Calculated results with some random noise added

## h-BN (space group P63/mmc), C_B-V_N complex
approximate HSE06 results
remark: C_B–v_N can rearrange into a lower defect
binding energy in the neutral charge state: 1.72 eV

## wurtzite GaN, Cd on Ga's site next to interstitial F
approximate HSE06 results
remark: Cd_Ga–F_i(+1) can rearrange into a lower defect; Cd_Ga–F_i can rearrange into a lower defect
transition level above valence band (+1/0): 0.49 eV